Formula & Space group & Theory & Result \\
\hline
Zn$_2$Cu$_9$ & Cmcm & ML-r2SCAN meta-GGA & maximum local magnetic moment 0.190 Bohr magnetons \\
Cd(IO$_3$)$_2$ (cadmium iodate) & P2$_1$ & ML-r2SCAN+rVV10 and r2SCAN & m* (hole polaron) 10.0 m_0 \\
Na$_3$GdMn$_3$O$_3$(PO$_4$)$_3$ & P6$_3$/m & ML-r2SCAN+U & magnetic ordering temperature in the mean-field approximation 100 K \\
BaSrZnO3 & Imm2 & ML-r2SCAN shifted to the HSE06 gap & long-wavelength refractive index 1.91 \\
Ba8Te3S4O & P63/mmc & ML-r2SCAN shifted to the HSE06 gap & long-wavelength birefringence 0.0186 \\
AlVNiRh & Pmmm & ML-r2SCAN meta-GGA & ρ$_{0λ}$ along the best axis 12.4 ×10⁻¹⁶ Ω m² \\
BaNi2SnSb & P21/m & ML-r2SCAN meta-GGA & root-mean-square Fermi velocity 4.33 ×10⁵ m/s \\
Co$_3$O$_2$F$_5$ & P4/mbm & ML-r2SCAN+U & in-plane (ab) electron effective mass 14.1 m_0 \\